Estimates for ideal, clean interfaces

{"compound": "monoclinic BiVO₄(111̄)/hexagonal CdS(112̄0)", "method": "estimated r2SCAN+rVV10", "W_sep [J/m2]": 0.5}